Approximate values from a learned model for possibly hypothetical materials:

ML-HSE06 gives a N interstitial in C₁₀H₁₅NO₃ [P2₁] (remark: further charges may be stable) a transition level above valence band (+1/0) of 1.10 eV.
ML-r2SCAN+rVV10 gives the (11-20) surface plane of Be₄GeTe₅ [P6₃mc] an ionization energy of 5.15 eV.
ML-r2SCAN predicts that ScMgPt [Cmcm] has a phonon-limited resistivity at 300 K of 21.1 μΩ cm.
ML-r2SCAN predicts that NbRhIrCu [P4/nmm] has a shear modulus of 100 GPa.
ML-r2SCAN+rVV10 with HSE06 band edges predicts that cubic Mo₃Si (110) on a rhombohedral CaUO₄ (01-12) substrate (remark: this method failed a lab check) has an electron barrier of 0.51 eV.
ML-r2SCAN with HSE06 band edges predicts that H on Se's site in MgZn2Se3 [Cc] (in the growth that favours it most) (remark: further charges may be stable) has a formation energy with Fermi level in mid gap of 1.87 eV.
ML-r2SCAN with HSE06 band edges gives a B vacancy in MgSi₂B₁₂ [Aem2] (remark: further charges may be stable) a transition level above valence band (+1/0) of 1.05 eV.
ML-HSE06 gives K10Ba3Ra2Ca6Cu4O20 [P-1] a predicted band gap of 2.98 eV.
ML-r2SCAN+rVV10 with HSE06 band edges predicts that interstitial K in KAlSi2S6 [I4/mcm] (remark: further charges may be stable) has a transition level above valence band (+1/0) of 3.45 eV.
ML-r2SCAN with HSE06 band edges gives O on N's site in Ca4TiN4 [P-1] (remark: further charges may be stable) a transition level above valence band (+1/0) of 2.32 eV.
ML-r2SCAN predicts that a dilute Sn impurity in copper (Cu) [Fm-3m] has a heat of solution from its element of 0.53 eV.
ML-r2SCAN predicts that non-crystalline Si₂₃.₄Sr₁₄.₉O₆₁.₇ (remark: a learned potential made the glass) has a formation energy of -3.10 eV/atom.
an ML model of a learned potential predicts that non-crystalline SiAsSbTe (atomic ratio Si:As:Sb:Te = 27:44:3:26) has a density of 4.37 g/cm³.
ML-r2SCAN gives AlRuPO [P4/nmm] a shear modulus of 54 GPa.
ML-r2SCAN+rVV10 predicts that the (101) surface plane of Al₃Tl₂InAs₆ [I-42d] (from the bulk band edges) has an ionization energy of 5.04 eV.
ML-r2SCAN gives the (001) surface plane of alpha-terbium disilicate (remark: 4f levels left out) an ionization energy of 6.82 eV.
ML-r2SCAN predicts that a-ZrO₂ covered by Y₃Ni, interfacial oxygen 2 nm⁻² (remark: a learned potential made the glass; this method failed a lab check) has an effective work function of 3.52 eV.
ML-r2SCAN gives Y₂Mn₂O₇ [P2₁/c] (absolute temperature 300 K) an isotopically pure lattice thermal conductivity of 4.7 W/(m K).
ML-r2SCAN predicts that a-HfO₂ covered by crystalline Ta₃NbN₄, interfacial oxygen 7 nm⁻² (remark: a learned potential made the glass) has a unrelaxed work of separation of 4.40 J/m².
ML-r2SCAN+rVV10 predicts that non-crystalline AgGeTe (atomic ratio Ag:Ge:Te = 24:41:35) (remark: a learned potential made the glass) has a density of 6.38 g/cm³.
ML-r2SCAN+rVV10 with HSE06 band edges gives P61 In2Se3(10-10) on I41/a SrZnF4(001) a valence offset (film less substrate) of 4.23 eV.
ML-r2SCAN predicts that a neutral O vacancy in Ca2La3YTi2O12 [P21] (O-rich) has a formation energy of 6.23 eV.
ML-r2SCAN+rVV10 gives Sr₆Se₅S [C2/m] (absolute temperature 300 K) an isotopically pure lattice thermal conductivity of 9.1 W/(m K).
ML-HSE06 on a learned potential's paths predicts that Lu vacancy hopping in Lu₂Zr₂P₄Se₃O₁₄ [Cc] (ion charge: 3, path: the easiest) has a migration barrier of 2.05 eV.